Machine-learning estimates (not simulated directly).

Within ML-r²SCAN, crystalline HfAlC2 on amorphous ZrO2 (remark: a learned potential made the glass; this method failed a lab check) is found to have a metal gate effective work function of 3.71 eV. Within ML-r²SCAN, crystalline Cd in contact with ZrO2, with 7 O/nm² at the interface (remark: a learned potential made the glass; this method failed a lab check) is found to have a metal gate effective work function of 4.99 eV. Within ML-r²SCAN, NbTc in contact with Al2O3, with 7 O/nm² at the interface (remark: a learned potential made the glass; this method failed a lab check) is found to have a metal gate effective work function of 4.68 eV. largely disordered Zr3Lu in contact with Al2O3 was studied in ML-r²SCAN (remark: a learned potential made the glass; this method failed a lab check), where its metal gate effective work function equals 3.48 eV.